Compound, Theory, Remark, Electron Schottky barrier [eV]
P4/mmm BaNb7O9(001) on R-3m NaErS2(0001), ML-r2SCAN+rVV10 with HSE06 band edges, this method failed a lab check; 4f levels left out, 1.20
ZrSi2 (010) [Cmcm] deposited on CrN (100) [Fm-3m], ML-r2SCAN+rVV10 with HSE06 band edges, this method failed a lab check, 0.40